ML estimates for real and hypothetical materials (not first-principles results)

## La2FeSbO7 (Imma, #74), at 300 kelvin
ML-r²SCAN+U results
κ_lat: 2.88 W m⁻¹ K⁻¹

## Ba2ZnSe2F2 (P-4m2, #115), at 300 kelvin
ML-r2SCAN results
100 × τ_4ph⁻¹/τ_total⁻¹ for heat-carrying modes: 7.3

## SrPt5Pd7 intermetallic (Imm2, #44)
ML-r2SCAN results
spectral width of the indefinite-permittivity range: 0.000 eV

## zirconium titanium zinc germanide ZrTiZn4Ge4 (P-42m, #111)
ML-r²SCAN+rVV10 results
atomization energy per atom: 3.57 eV/atom

## barium sulfate (P6_222, #180)
ML-HSE06 results
clamped-ion polarisability: 7.7 Å³ per formula unit

## rubidium plutonium fluoride Rb4PuF10 (C2/m, #12)
ML-r²SCAN+U+rVV10 results
atomic volume: 19.2 A^3/atom

## Mg3MnTe4 (I-42m)
ML-r²SCAN+rVV10 results
mass per unit volume: 4.03 g/cc

## FrBeInCl4 (P3)
ML-r²SCAN+rVV10 results
gap to the next-higher conduction band: 0.40 eV

## Zr4FeCu3 (P4/mmm)
ML-PBEsol results
Young's modulus: 104 GPa

## YTaFe3Au (R-3m)
ML-r2SCAN results
K/μ: 2.14

## YLi8Al2 intermetallic (C2/m, #12)
ML-r2SCAN results
imaginary dielectric function ε2 (interband only) at 3 eV: 7.34

## RbK3Au2Bi2 (Pm)
ML-r²SCAN+rVV10 results
E(VB) − E(VB−1): 0.428 eV